Machine-learning estimates, not calculations

We ran ML-predicted r2SCAN+rVV10 on TiSi(001) with a TiN(001) overlayer (remark: this method has passed no lab check, and failed one on pairs that react) and found that its work of separation is 2.14 J m⁻².
When anatase-type TiO₂(001) with a Bi(0001) overlayer is calculated with ML-predicted r2SCAN+rVV10 (remark: this method failed a lab check: a work of adhesion's change between two substrates), the work of separation is 0.34 J m⁻².
When Al-terminated Ti₃AlC₂(0001) with an Ag(111) overlayer is calculated with ML-predicted r2SCAN+rVV10 (remark: this method has passed no lab check, and failed one on pairs that react), the work of separation is 2.43 J m⁻².
When tetragonal Mo₃B₂(100) grown on orthorhombic PtO₂(010) is calculated with ML-predicted r2SCAN+rVV10 (remark: this method failed a lab check: work of separation), the work of separation is 4.46 J m⁻².
When cubic TaIr₃(111) grown on TiSi₂(010) (Fddd) is calculated with ML-predicted r2SCAN+rVV10, the work of separation is 4.55 J m⁻².
When hexagonal HfB₂(101̄1) grown on cubic CaTe(100) is calculated with ML-predicted r2SCAN+rVV10 (remark: this method failed a lab check: work of separation), the work of separation is 1.4 J m⁻².
We ran ML-predicted r2SCAN+rVV10 on tetragonal Pt₂Si(101) grown on hexagonal YSi₂(101̄1) and found that its work of separation is 2.31 J m⁻².
When tetragonal Ni₂B(110) grown on tetragonal BaSe₃(100) is calculated with ML-predicted r2SCAN+rVV10 (remark: this method failed a lab check: work of separation), the work of separation is 2.66 J m⁻².